Estimates, from a fitted model

Columns: ML-estimated band gap [electron-volts]; ML-estimated atomic volume [Å³]; ML-estimated isotropic shear modulus [GPa]
BaPb0.6Cd0.4S2, 2.2 27.5 23.7
CeP<sub>12</sub>Rh<sub>4</sub>, 0.35 15.67 93
K5Sr2V8IO27, 2.8 16.96 19.8
Ca<sub>2</sub>Si<sub>2</sub>GaTiO<sub>9</sub>F (P1), 4.0 11.69 58
Dy<sub>0.8</sub>Tm<sub>0.2</sub>VO<sub>4</sub>, 3.6 13.36 52
ordered CaS<sub>0.5</sub>Te<sub>0.5</sub>, 3.8 27.5 31.9
Ce<sub>2</sub>Zn<sub>9</sub>As<sub>6</sub>P<sub>2</sub>, 0.51 20.5 37.7
PbTe<sub>0.85</sub>Se<sub>0.15</sub>, 0.24 32.6 23.6
TlGa<sub>4.9</sub>Al<sub>0.1</sub>S<sub>8</sub>, 3.0 22.8 21.0
CsZr3N7O3, 2.8 15.30 37.6
chalcopyrite CdSiSb<sub>2</sub>, 1.0 29.2 24.8
GaAgGe<sub>1.92</sub>Si<sub>1.08</sub>Se<sub>8</sub>, 2.2 25.2 17.7
Al<sub>0.9</sub>In<sub>0.1</sub>Sb, 1.6 29.4 29.1
Sr2EuNbO6, 3.5 14.32 63
Ca2PrVO6, 3.0 14.25 43.9
BiCuTe<sub>2</sub>, 0.29 28.4 17.1
ordered K<sub>0.5</sub>Li<sub>0.5</sub>F<sub>2</sub>, 3.1 13.44 10.5
As4N3H11, 3.3 12.76 7.5
Al<sub>3</sub>CuS<sub>5</sub>, 3.0 18.13 38.4
TbAs<sub>2</sub>PO<sub>9</sub>, 5.2 13.34 39.7
BaCrAlTe<sub>4</sub>, 0.9 32.2 15.8
C0.85N0.15, 2.7 9.19 77
FeBiSCl<sub>4</sub> (I-4), 2.0 26.0 9.9
InAs<sub>0.95</sub>P<sub>0.05</sub>, 0.43 27.7 29.0
Ba<sub>3</sub>P<sub>3</sub>S<sub>10</sub>Br, 3.5 26.5 13.7
Al<sub>2</sub>Te<sub>0.01</sub>O<sub>2.99</sub> (R-3c), 8.4 8.55 162
Sr<sub>0.66</sub>Mn<sub>0.34</sub>SiN<sub>2</sub>, 3.1 12.89 74
CdAg<sub>2</sub>SiS<sub>4</sub> (Pc), 2.8 21.9 17.2
KAsS2, 2.2 27.6 8.0
CsPb<sub>0.31</sub>Sn<sub>0.69</sub>I<sub>3</sub>, 1.3 46.3 7.4
Li2TiMoO6 (Pnn2), 3.2 10.39 53
SiSO, 5.6 19.60 21.6